Task: estimate the ML model of a learned potential result for a-GeAsTeSe (atomic ratio Ge:As:Te:Se = 10:31:56:3).
Answer: mass density 5.2 g/cc

Task: estimate the ML model of a learned potential result for a-GaGeSeS (atomic ratio Ga:Ge:Se:S = 3:16:72:9).
Answer: mass density 3.9 g/cc

Task: estimate the ML model of a learned potential result for a-Si–Y–Ti–O–N (27.9 at.% Si, 6 at.% Y, 1.4 at.% Ti, 58.9 at.% O and 5.8 at.% N).
Answer: mass density 2.8 g/cc

Task: estimate the ML model of a learned potential result for a-GeAsTeS (atomic ratio Ge:As:Te:S = 27:15:7:51).
Answer: mass density 3.3 g/cc